- monoclinic Al3BN4 in Cc: ML-HSE06 estimated energy gap 5.0 eV
- Pt5Rh in P-62m: ML-HSE06 estimated energy gap 0.0 eV
- tetragonal ordered AgIn0.5Al0.5Te2 in I-4: ML-HSE06 estimated energy gap 1.5 eV
- trigonal BiZr2O2 in P-3m1: ML-HSE06 estimated energy gap 0.0 eV
- CaFeN in P42/mmc: ML-HSE06 estimated energy gap 0.4 eV
- orthorhombic C5H5NOS in Pna2_1: an ML model of an optimally tuned hybrid with spin-orbit coupling estimated energy gap 5.2 eV
- tetragonal K2Na4AsPO8 in I-42m: ML-GW (G0W0 from r²SCAN) estimated energy gap 7.2 eV
- triclinic Rb4As4Te2O10·10H2O in P-1: ML-HSE06 estimated energy gap 5.4 eV